# Predictions of a model fitted to DFT for possibly hypothetical materials (not first-principles results)

[an ML model of a learned potential] amorphous GeTeS (atomic ratio Ge:Te:S = 50:45:5): mass density = 5.26 g/cm³
[ML-r2SCAN+rVV10 with HSE06 band edges] Ag(111) contact to antimonene monolayer (remark: this method failed a lab check): n-type SBH = 0.59 eV
[ML-r2SCAN+rVV10] amorphous MgAsSe (atomic ratio Mg:As:Se = 3:27:70) (remark: a learned potential made the glass): formation energy per atom = -0.05 eV/atom
[ML-DFT (r2SCAN)] YIr4Mn2Al (R-3m, no. 166): free-carrier plasma frequency = 2.84 eV